Surrogate-model predictions

Compound  Method  Remark  Work of separation [J m⁻²]
NiSi(011) deposited on AgAlS2(101)  surrogate r2SCAN+rVV10  this method failed a lab check: work of separation  1.5
Cr(110) deposited on Co2MnGa(100)  surrogate r2SCAN+rVV10  -  4.7
P63/mmc Mg(10-11) on P31c Si3N4(10-10)  surrogate r2SCAN+rVV10  this method failed a lab check: work of separation  2
Cr(100) deposited on Bi2O3(010)  surrogate r2SCAN+rVV10  this method failed a lab check: work of separation  1.3
Cd(0001) deposited on Ta2Ni(101)  surrogate r2SCAN+rVV10  -  2.7
Ba3SnO(111) deposited on AuSn(0001)  surrogate r2SCAN+rVV10  -  2.2
AuSn(10-11) deposited on Ti5Si4(001)  surrogate r2SCAN+rVV10  -  2.8
DyH2(110) deposited on Ba2NF(10-14)  surrogate r2SCAN+rVV10  this method failed a lab check: work of separation  0.8
Fm-3m Ag(100) on Pm-3m CuAu3(111)  surrogate r2SCAN+rVV10  -  2.3
Rb2TeCl6(100) deposited on Ba2ZnSb2(010)  surrogate r2SCAN+rVV10  -  0.3
ZnO(11-20) deposited on BiFeO3(11-20)  surrogate r2SCAN+rVV10  -  1.6
I41/amd Sn(100) on Pnnm In4Se3(010)  surrogate r2SCAN+rVV10  this method failed a lab check: work of separation  0.3
ZrH2(101) deposited on Hf(0001)  surrogate r2SCAN+rVV10  -  2.9
Cu2O(111) deposited on NiPS3(001)  surrogate r2SCAN+rVV10  -  0.5
Au(110) deposited on SrZnO2(001)  surrogate r2SCAN+rVV10  this method failed a lab check: work of separation  1.2
Pmmn Ag3Sn(100) on P63/mmc Tl(10-11)  surrogate r2SCAN+rVV10  -  1.2